Machine-learning estimates, not calculations

Q: What does ML-estimated r²SCAN+rVV10 give for the DyNiSb(100) [F4̄3m]/ZrCoBi(100) [F4̄3m] interface?
A: The work of separation is 3.05 J/m².

Task: estimate the ML-estimated r²SCAN+rVV10 result for a film of Ce(001) on MoSi₂(101) (molybdenum disilicide type) (remark: this method has passed no lab check, and failed one on pairs that react).
Answer: work of separation 3.28 J/m²

Q: What does ML-estimated r²SCAN+rVV10 give for a film of Pb(001) on Si-terminated La₂SiO₅(010) (X1 oxyorthosilicate type) (remark: this method failed a lab check: a work of adhesion's change between two substrates)?
A: The work of separation is 0.41 J/m².

Q: What does ML-estimated r²SCAN+rVV10 give for R-3m MoB2(01-12) on P63mc Ru7B3(10-10)?
A: The work of separation is 4.74 J/m².

Task: estimate the ML-estimated r²SCAN+rVV10 result for the Tc(0001) [P6₃/mmc]/TaAs₂(201̄) [C2/m] interface.
Answer: work of separation 3.26 J/m²

Task: estimate the ML-estimated r²SCAN+rVV10 result for the ZrTe(101̄0) [P6̄m2]/Si₃Ge(110) [P4̄m2] [diamond structure (100)] interface (remark: this method failed a lab check: work of separation).
Answer: work of separation 0.84 J/m²

Q: What does ML-estimated r²SCAN+rVV10 give for the Pt₂Si(112) [I4/mmm]/AlInN₂(100) [Pmc2₁] [wurtzite (11-20)] interface (remark: this method failed a lab check: work of separation)?
A: The work of separation is 2.32 J/m².

Task: estimate the ML-estimated r²SCAN+rVV10 result for the LaMg₂(100) [Fd3̄m]/MgSiAs₂(101) [I4̄2d] interface (remark: this method failed a lab check: work of separation).
Answer: work of separation 1.87 J/m²

Q: What does ML-estimated r²SCAN+rVV10 give for the NbN(101̄1) [P6̄m2]/PrScO₃(100) [Pnma] interface (remark: this method failed a lab check: work of separation)?
A: The work of separation is 2.58 J/m².

Q: What does ML-estimated r²SCAN+rVV10 give for F-43m AlAs(110) on Pm-3m BaZrO3(100)?
A: The work of separation is 1.15 J/m².

Task: estimate the ML-estimated r²SCAN+rVV10 result for the HfGe₂(010) [Cmcm]/Ir₂Si(001) [Pnma] interface.
Answer: work of separation 3.57 J/m²

Task: estimate the ML-estimated r²SCAN+rVV10 result for the MoO₂(001) [P4₂/mnm]/ZrTe₂(0001) [P3̄m1] interface.
Answer: work of separation 0.8 J/m²

Q: What does ML-estimated r²SCAN+rVV10 give for the MoC(112̄0) [P6̄m2]/Cu(111) [Fm3̄m] interface?
A: The work of separation is 3.33 J/m².

Q: What does ML-estimated r²SCAN+rVV10 give for the CdO(100) [Fm3̄m]/TlCl(100) [Pm3̄m] interface?
A: The work of separation is 0.33 J/m².

Task: estimate the ML-estimated r²SCAN+rVV10 result for Fm-3m PrH2(110) on Pm-3m HoTl(110).
Answer: work of separation 1.86 J/m²

Q: What does ML-estimated r²SCAN+rVV10 give for I41/amd CaCrO4(100) on P-3m1 MgI2(0001)?
A: The work of separation is 0.23 J/m².

Task: estimate the ML-estimated r²SCAN+rVV10 result for the HfB₁₂(100) [Fm3̄m]/Mg(101̄0) [P6₃/mmc] interface.
Answer: work of separation 2.74 J/m²

Task: estimate the ML-estimated r²SCAN+rVV10 result for the ZrPtGe(100) [Pnma]/LiBr(100) [Fm3̄m] interface (remark: this method failed a lab check: work of separation).
Answer: work of separation 1.02 J/m²

Task: estimate the ML-estimated r²SCAN+rVV10 result for I4/mmm WSi2(110) on P-3m1 Pd3P2S8(0001) (remark: this method failed a lab check: work of separation).
Answer: work of separation 0.63 J/m²

Task: estimate the ML-estimated r²SCAN+rVV10 result for the ScGe(111) [Cmcm]/BaWO₄(101) [I4₁/a] interface (remark: this method failed a lab check: work of separation).
Answer: work of separation 0.72 J/m²

Q: What does ML-estimated r²SCAN+rVV10 give for Pm-3m Ba3SnO(110) on F-43m GaSb(110) (remark: this method failed a lab check: work of separation)?
A: The work of separation is 0.81 J/m².

Task: estimate the ML-estimated r²SCAN+rVV10 result for the Ir₃Si(101) [I4/mcm]/ZrGe₂(010) [Cmcm] interface.
Answer: work of separation 3.88 J/m²

Q: What does ML-estimated r²SCAN+rVV10 give for a film of TiN(001) on NiSi(011) (MnP type) (remark: this method has passed no lab check, and failed one on pairs that react)?
A: The work of separation is 1.74 J/m².

Q: What does ML-estimated r²SCAN+rVV10 give for Fm-3m Ir2P(111) on Cmc21 Al4CO4(110) (remark: this method failed a lab check: work of separation)?
A: The work of separation is 0.97 J/m².